Within ML-HSE06 with spin–orbit coupling, In0.875Al0.125P/GaP0.125Sb0.875 on InP(001) (remark: this method failed a lab check) is found to have a hole barrier from the first layer into the second of -1.1 eV.
Within ML-HSE06 with spin–orbit coupling, the junction between Al0.25Ga0.75As0.5P0.5 and Ge1−xSnx (x = 0.0625), (110) orientation, at the in-plane lattice constant of Ge (remark: this method failed a lab check) is found to have a hole barrier from the first layer into the second of -1.1 eV.
Within ML-HSE06 with spin–orbit coupling, the junction between In0.5Al0.0625Ga0.4375As and Si0.71875Ge0.15625Sn0.125, (110) orientation, at the in-plane lattice constant of Si0.5Ge0.5 (remark: this method failed a lab check) is found to have a hole barrier from the first layer into the second of 0.0 eV.
the junction between InP and InxGa1−xAs (x = 0.4375), (001) orientation, at the in-plane lattice constant of AlSb was studied in ML-HSE06 with spin–orbit coupling (remark: this method failed a lab check), where its hole barrier from the first layer into the second equals -0.4 eV.
the junction between GaAs1−xSbx (x = 0.8125) and MgS1−xTex (x = 0.75), (001) orientation, at the in-plane lattice constant of AlAs was studied in ML-HSE06 with spin–orbit coupling (remark: this method failed a lab check), where its hole barrier from the first layer into the second equals 1.4 eV.
Within ML-HSE06 with spin–orbit coupling, Si0.8125Ge0.1875/Si0.9375Sn0.0625 on Ge(110) (remark: this method failed a lab check) is found to have a hole barrier from the first layer into the second of 0.0 eV.
the junction between InxGa1−xSb (x = 0.0625) and MgSe1−xTex (x = 0.125), (001) orientation, at the in-plane lattice constant of GaSb was studied in ML-HSE06 with spin–orbit coupling (remark: this method failed a lab check), where its hole barrier from the first layer into the second equals 2.0 eV.
Within ML-HSE06 with spin–orbit coupling, the junction between InxAl1−xAs (x = 0.4375) and Al0.5Ga0.5As0.75Sb0.25, (110) orientation, at the in-plane lattice constant of InP (remark: this method failed a lab check) is found to have a hole barrier from the first layer into the second of -0.4 eV.
Within ML-HSE06 with spin–orbit coupling, the junction between InAs and In0.125Al0.875As0.125Sb0.875, (110) orientation, at the in-plane lattice constant of GaSb (remark: this method failed a lab check) is found to have a hole barrier from the first layer into the second of -0.2 eV.
Within ML-HSE06 with spin–orbit coupling, In0.0625Al0.9375Sb/MgSe on In0.875Al0.125As(110) (remark: this method failed a lab check) is found to have a hole barrier from the first layer into the second of 2.4 eV.
InSb/In0.8125Al0.1875Sb on In0.8125Ga0.1875Sb(001) was studied in ML-HSE06 with spin–orbit coupling (remark: this method failed a lab check), where its hole barrier from the first layer into the second equals 0.1 eV.
Within ML-HSE06 with spin–orbit coupling, Al0.5625Ga0.4375As0.1875Sb0.8125/In0.1875Al0.8125Sb on GaSb(110) (remark: this method failed a lab check) is found to have a hole barrier from the first layer into the second of -0.1 eV.